Output of a DFT surrogate.

CaTaAg₃PoO₇ (#26) was studied in ML-r2SCAN meta-GGA, where its elastic constant (C44) equals 20.6 GPa.
Ca3Ir6Si2 (Im-3m) was studied in ML-r2SCAN meta-GGA, where its elastic constant (C44) equals 78.4 GPa.
Co₂MnS₆ (#12) was studied in ML-r2SCAN+rVV10, where its elastic constant (C44) equals 36.8 GPa.
Within ML-r2SCAN meta-GGA, Cr3MgC4 (Immm) is found to have an elastic constant (C44) of 140.4 GPa.
SrMnCoC2 (I-4m2) was studied in ML-r2SCAN meta-GGA, where its elastic constant (C44) equals 35.6 GPa.
Within ML-r2SCAN meta-GGA, Ta₂N (#58) is found to have an elastic constant (C44) of 161.9 GPa.
Zr₆MgBi₂ (#119) was studied in ML-r2SCAN meta-GGA, where its elastic constant (C44) equals 51.2 GPa.
Within ML-r2SCAN meta-GGA, HfAuAl (#189) is found to have an elastic constant (C44) of 98.0 GPa.